Machine-learning estimates, not calculations

Tl (0001) on BaO-terminated BaZrO3 (001) by ML-predicted r²SCAN+rVV10 (remark: this method failed a lab check: a work of adhesion's change between two substrates) -> work of separation 0.56 J/m²
K3As (10-10)/K3Sb (0001) by ML-predicted r²SCAN+rVV10 -> work of separation 0.46 J/m²